ML estimates for materials that may not exist (not simulated directly)

When fluorine replacing sulfur (F_S) in Al₂Cu₂STe₃ in #5 is calculated with ML-r²SCAN with HSE06 band edges (remark: further charges may be stable), the E(0/-) - E_VBM is 1.21 eV. We ran an ML model of a dielectric-dependent hybrid+SOC on the BaZrO₃/BaSn₀.₂₅Zr₀.₇₅O₃ interface on a (001) Ba₀.₅Ca₀.₅Zr₀.₂₅Hf₀.₇₅O₃ substrate (remark: this method failed a lab check) and found that its barrier height for electrons going from the first layer to the second layer is 0.41 eV. We ran ML-r²SCAN on a (112̄0) slab of Ga₇Li₈O₁₆Rh in #166 and found that its surface formation energy is 1.40 J m⁻². We ran ML-r²SCAN+rVV10 on the (102) surface of Bi4Sb4As6Se6S5 in P21/c and found that its valence band maximum below the vacuum level is 5.11 eV. When PbHfO3/CaHf0.5Sn0.5O3 on PrScO3(001) is calculated with an ML model of a dielectric-dependent hybrid+SOC (remark: this method failed a lab check), the barrier height for electrons going from the first layer to the second layer is 1.86 eV. We ran ML-r²SCAN on BaIr₄Pt₄ in #87 and found that its formation energy is -0.19 eV/atom. When a (212) slab of AlY₂Zn in #123 is calculated with ML-r²SCAN, the work function Φ is 3.39 eV. When a (011) slab of Ag₂AlGaO₄ in #58 (from the bulk band edges) is calculated with ML-r²SCAN, the valence band maximum below the vacuum level is 5.57 eV. When C₂Ge₂Ir₃V in #156 is calculated with ML-r²SCAN, the estimated electronic band gap is 0.00 eV. We ran ML-r²SCAN+rVV10 with HSE06 band edges on chalcopyrite AgGaTe₂(103) grown on tetragonal K₂PdCl₄(001) and found that its barrier height for holes going from the film to the substrate is 0.47 eV. We ran ML-r²SCAN+rVV10 on amorphous As4Ga96 (remark: a learned potential made the glass) and found that its formation energy is 0.07 eV/atom. When Ge₂Y in #141 is calculated with ML-GGA-PBEsol, the ρ(300 K) is 41.6 micro-ohm cm. We ran ML-r²SCAN+U on O₃Rb₂Zn₂ in #1 (temp. 300 K) and found that its κL (isotopically pure) is 1.42 W/(m K). When Y3FeO6 in R-3 is calculated with ML-r²SCAN+U, the estimated electronic band gap is 2.80 eV. We ran ML-r²SCAN on GaMn₅ in #65 and found that its G-modulus is 54 GPa. When 2L-BiSe₂ is calculated with ML-r²SCAN+rVV10 (remark: this method failed a lab check), the interfacial work of separation is 0.338 J m⁻².